amorphous Ni57Pt24B14P5 by ML-DFT (r2SCAN) (remark: a learned potential made the glass) -> formation energy relative to the pure elements -0.12 eV per atom
amorphous Zr22.8Si9.2Mg2O66 by ML-r2SCAN+rVV10 (remark: a learned potential made the glass) -> formation energy relative to the pure elements -3.42 eV per atom
amorphous In26.2Zn13.5Sn2.5O57.8 by ML-r2SCAN+rVV10 (remark: a learned potential made the glass) -> formation energy relative to the pure elements -1.71 eV per atom
amorphous La12.5W9.6Ge8.6P1.3O68 by ML-r2SCAN+rVV10 (remark: a learned potential made the glass) -> formation energy relative to the pure elements -2.70 eV per atom
amorphous Ca20.1B11.3Si10.5O58.1 by ML-r2SCAN+rVV10 (remark: a learned potential made the glass) -> formation energy relative to the pure elements -3.09 eV per atom
amorphous Ta14Y10.7Zr5La3.7O66.6 by ML-r2SCAN+rVV10 (remark: a learned potential made the glass) -> formation energy relative to the pure elements -3.50 eV per atom
amorphous B0.261C0.739:H (12 at.% H, mass density 2.007 g cm⁻³) by ML-r2SCAN+rVV10 (remark: a learned potential made the glass) -> formation energy relative to the pure elements 0.37 eV per atom
amorphous Co60Ba15B16Si9 by ML-DFT (r2SCAN) (remark: a learned potential made the glass) -> formation energy relative to the pure elements -0.02 eV per atom
amorphous La37Si26Se20Te17 by ML-r2SCAN+rVV10 (remark: a learned potential made the glass) -> formation energy relative to the pure elements -1.22 eV per atom
amorphous Sn oxynitride with 68% N by ML-r2SCAN+rVV10 (remark: a learned potential made the glass) -> formation energy relative to the pure elements -0.56 eV per atom
amorphous gallium-germanium-antimony-tellurium (51 at.% Ga, 13 at.% Ge, 15 at.% Sb and 21 at.% Te) by ML-r2SCAN+rVV10 (remark: a learned potential made the glass) -> formation energy relative to the pure elements -0.03 eV per atom
amorphous arsenic-tellurium-selenium (53 at.% As, 45 at.% Te and 2 at.% Se) by ML-r2SCAN+rVV10 (remark: a learned potential made the glass) -> formation energy relative to the pure elements 0.12 eV per atom
copper-lanthanum-molybdenum glass (58 at.% Cu, 31 at.% La and 11 at.% Mo) by ML-DFT (r2SCAN) (remark: a learned potential made the glass) -> formation energy relative to the pure elements 0.01 eV per atom
amorphous Hf18.5La10.9B6.9O63.7 by ML-r2SCAN+rVV10 (remark: a learned potential made the glass) -> formation energy relative to the pure elements -3.59 eV per atom
amorphous silicon-tellurium-sulfur (44 at.% Si, 46 at.% Te and 10 at.% S) by ML-r2SCAN+rVV10 (remark: a learned potential made the glass) -> formation energy relative to the pure elements -0.02 eV per atom
amorphous Ti20.8Zn11.5Sn4.8O62.8 by ML-r2SCAN+rVV10 (remark: a learned potential made the glass) -> formation energy relative to the pure elements -2.70 eV per atom